Estimates, from a fitted model

# ML-estimated fundamental gap [eV]; ML-estimated Debye temperature [kelvins]
CrYSe3 is 0.65 274
PbTe0.98I0.02 is 0.32 168
hexagonal Ba4Ge2.85Fe0.15S9Cl2 [P63, No. 173] is 2.34 229
O3PbTe6 is 1.17 168
HgO8Sb4 is 2.91 241
H9Rh0.94In0.06N3Cl3 is 2.75 299
Zn2.35Cd0.65P2 is 1.15 296
cesium neodymium magnesium telluride CsNdMgTe3 is 2.11 148
cesium lithium titanium sulfide Cs2Li2TiS4 is 3.09 213
sodium magnesium zinc hydride NaMg0.97Zn0.03H3 is 4.61 599
Cs3V0.6P0.4W3O13 is 2.89 256
CuAl0.41Ga0.59Te2 is 1.53 229
ErPTe is 0.64 261
Ag0.9Cu0.1Zn2AlSe4 is 2.33 245
B3Na3S12Y4 is 3.10 292
CuIn0.14Al0.86S2 is 3.02 357
CoMoH2Se0.92S0.08O7 is 2.64 340
hexagonal Al4O4Si [P63mc, No. 186] is 3.72 627
GaGeSSb is 0.99 233
Nd0.06La2.94WCl3O6 is 3.83 321
AgIn4S2Te6Tl is 0.90 157
titanium vanadium oxide Ti0.99V0.01O2 is 3.18 755
monoclinic ordered K0.5Na1.5Se [C2/m, No. 12] is 2.52 252
Ba3Dy2P4Se16 is 2.18 185
Mg0.2Zn1.8BrN is 3.23 299
LiZnB0.94Ga0.06O3 is 3.43 493
monoclinic rubidium zinc sulfide Rb2Zn3S4 [P2/c, No. 13] is 3.78 246
barium zirconium iron oxide BaZr0.9Fe0.1O3 is 3.04 508
zinc mercury nitride Zn2.82Hg0.18N2 is 1.21 397
lithium praseodymium antimonide Li3PrSb2 is 0.53 296
KYbTe2 is 1.63 160
K2Cd3Ag2Se5 is 1.66 173